Ir$_{2}$NiCo$_{2}$ (P$\bar{1}$) | ML-r2SCAN | lowest plasmon energy ħω_pl 20.9 eV
BiY$_{6}$Sb$_{2}$S$_{3}$ (C2/m) | ML-r2SCAN+rVV10 | mass per unit volume 5.91 g/cm^3
AlCo$_{14}$CuO$_{16}$ (P4$_{1}$2$_{1}$2) | ML-r2SCAN | Poisson's ratio ν 0.353
Ba$_{2}$SeO (R$\bar{3}$m), temp. 300 K | ML-r2SCAN+rVV10 | percentage of lattice thermal conductivity from wave-like tunnelling 7.3